Estimates for ideal, clean interfaces

Crystal	Method	Remark	Work of separation [J/m^2]
Pm-3m SmRh(111) on P63/mmc LiNbO2(0001)	ML-r²SCAN+rVV10	this method failed a lab check: work of separation	1.94
P2<sub>1</sub>/m PbTi<sub>3</sub>O<sub>7</sub> (001)/Fm-3m Cs<sub>2</sub>TeBr<sub>6</sub> (111) interface	ML-r²SCAN+rVV10	-	0.48
Hf (0001)–YTaO<sub>4</sub> (010) (M′-fergusonite type) interface	ML-r²SCAN+rVV10	this method failed a lab check: a work of adhesion's change between two substrates	1.75
Rh(001) on Al2O3(11−20) (corundum structure)	ML-r²SCAN+rVV10	this method failed a lab check: a work of adhesion's change between two substrates	1.62
Cmcm Hf<sub>3</sub>AlN (010)/P4<sub>1</sub>2<sub>1</sub>2 TeO<sub>2</sub> (101) interface	ML-r²SCAN+rVV10	this method failed a lab check: work of separation	5.06
R-3m Pt<sub>2</sub>Te<sub>3</sub> (0001)/Fm-3m Pt (110) interface	ML-r²SCAN+rVV10	-	2.09
Fdd2 Sr3As4(110) on P-42m AgIn5Se8(001)	ML-r²SCAN+rVV10	-	0.73
Pnma NiGe (001)/Immm Sr<sub>2</sub>PdO<sub>3</sub> (001) interface	ML-r²SCAN+rVV10	this method failed a lab check: work of separation	1.1
Fd-3m LaRu2(111) on P4/nmm PaAs2(001)	ML-r²SCAN+rVV10	-	2.02
P4<sub>2</sub>/mnm IrO<sub>2</sub> (110)/Fd-3m MgRh<sub>2</sub>O<sub>4</sub> (100) interface	ML-r²SCAN+rVV10	this method failed a lab check: work of separation	3.49
I4/mcm Mo<sub>5</sub>Si<sub>3</sub> (101)/Fm-3m Ni (110) interface	ML-r²SCAN+rVV10	-	4.49
P6<sub>3</sub>/mmc Mo<sub>2</sub>GaC (10-10)/I4<sub>1</sub>/amd Sn (101) interface	ML-r²SCAN+rVV10	-	1.57